Machine-learning estimates, not calculations

- Fd-3m Bi2Ru2O7(100)/P-6m2 MoP(10-10): ML-r2SCAN+rVV10 ideal work of separation (W_sep) 1.38 J/m2
- I4/mmm NbPd3(001) on Fm-3m CoSi2(110): ML-r2SCAN+rVV10 ideal work of separation (W_sep) 4.34 J/m2
- Fm-3m Cu(100)/P21/c Pb2O3(10-1): ML-r2SCAN+rVV10 (remark: this method failed a lab check: work of separation) ideal work of separation (W_sep) 2.02 J/m2
- P3121 BaZnO2(01-12)/F-43m SiC(100): ML-r2SCAN+rVV10 ideal work of separation (W_sep) 3.53 J/m2
- I41/amd YSi2(001)/P-3m1 CaZn2P2(10-11): ML-r2SCAN+rVV10 (remark: this method failed a lab check: work of separation) ideal work of separation (W_sep) 0.93 J/m2
- Pbcn V2C(010) on P-421m AgYTe2(100): ML-r2SCAN+rVV10 (remark: this method failed a lab check: work of separation) ideal work of separation (W_sep) 1.98 J/m2
- Fm-3m Cs2ZrCl6(111) on P63mc ZnS(10-10): ML-r2SCAN+rVV10 ideal work of separation (W_sep) 0.35 J/m2
- Fm-3m NaCl(100)/Fm-3m Rb2PtCl6(110): ML-r2SCAN+rVV10 ideal work of separation (W_sep) 0.14 J/m2
- Fm-3m Co2MnGa(110)/Fm-3m SrSe(100): ML-r2SCAN+rVV10 (remark: this method failed a lab check: work of separation) ideal work of separation (W_sep) 0.96 J/m2
- Fm-3m Ac(111)/P4mm BaTiO3(100): ML-r2SCAN+rVV10 (remark: this method failed a lab check: work of separation) ideal work of separation (W_sep) 2.34 J/m2
- Na(110) on cubic perovskite-structured KMgF3(110): ML-r2SCAN+rVV10 (remark: this method failed a lab check: a work of adhesion's change between two substrates) separation work 0.39 J/m2
- I4/mcm W2B(101)/R-3m RbSmS2(0001): ML-r2SCAN+rVV10 (remark: this method failed a lab check: work of separation) ideal work of separation (W_sep) 0.34 J/m2
- Fd-3m SrPd2(100)/R-3 BiI3(01-12): ML-r2SCAN+rVV10 (remark: this method failed a lab check: work of separation) ideal work of separation (W_sep) 1.74 J/m2
- Pm-3n W(110)/I4/mcm Ta5Si3(110): ML-r2SCAN+rVV10 ideal work of separation (W_sep) 6.06 J/m2
- P6/mmm HfB2(10-11) on Pm-3m ScPt3(110): ML-r2SCAN+rVV10 ideal work of separation (W_sep) 4.53 J/m2
- P4/mmm MnGa(001) on P4/nmm LaCuOSe(102): ML-r2SCAN+rVV10 (remark: this method failed a lab check: work of separation) ideal work of separation (W_sep) 1.68 J/m2